ML-DFT-HSE06 gives CaNb2O6 in Pmma, #51 an estimated band gap of 3.6 eV. ML-DFT-HSE06 predicts that Rb5GeP3 in Pnma, #62 has an estimated band gap of 1.5 eV. ML-DD-r2SCANH with spin-orbit coupling gives Ba11Lu6Am6C2O33 in P1, #1 an estimated band gap of 2.8 eV. ML-DFT-HSE06 gives InGe3Sb6Ir5Se6 in P3 an estimated band gap of 0.9 eV. ML-DFT-HSE06 gives KS2Se7 in P-1, #2 an estimated band gap of 1.6 eV. ML-DFT-HSE06 gives Na2FeOsO6 in Fm-3m, #225 an estimated band gap of 0.0 eV. ML-DFT-HSE06 predicts that Li2CeI8 in C2/m, #12 has an estimated band gap of 1.5 eV. ML-DFT-HSE06 gives CsRb3InCuTe4 in R3, #146 an estimated band gap of 2.2 eV. ML-DFT-HSE06 gives Ba3Zr5Ti2O17 in Pnma, #62 an estimated band gap of 4.6 eV. ML-DFT-HSE06 gives Li6Bi7Te14 in P-3m1 an estimated band gap of 0.0 eV. ML-DFT-HSE06 predicts that LiSrIn2Br5 in P-1, #2 has an estimated band gap of 3.3 eV. ML-DFT-HSE06 predicts that Ti2Re2C2N in P-3m1, #164 has an estimated band gap of 0.0 eV. ML-DD-RSH-CAM with spin-orbit coupling gives MgSc4ZrN6 in C2/m, #12 an estimated band gap of 1.3 eV. ML-DFT-HSE06 gives C3H12F3N in Cm, #8 an estimated band gap of 9.0 eV. ML-DFT-HSE06 gives Cs2ThNpS4 in P2/m an estimated band gap of 0.0 eV. ML-DFT-HSE06 gives Cs2MgBr4 in Pnma an estimated band gap of 5.5 eV.